Estimates, from a fitted model

Columns: ML-estimated stiffness coefficient C33 [GPa]; ML-estimated melting point [K]; ML-estimated Debye temperature [K]; ML-estimated highest optical phonon frequency [cm-1]; ML-estimated average atomic volume [Å³/atom]
Mn₂HoB₂C: 300 1949 520 900 10.9
SrRu3SiAg: 228 1616 280 390 17.7
Si₃Sb₄: 70 816 232 390 28
Gd₀.₇Tb₀.₃: 68 1449 173 120 33
HCdI: 20.9 492 125 1300 26
CaY₂O₆: 169 1943 481 830 13.1
GaFe2P7O22: 103 1097 501 1300 12.4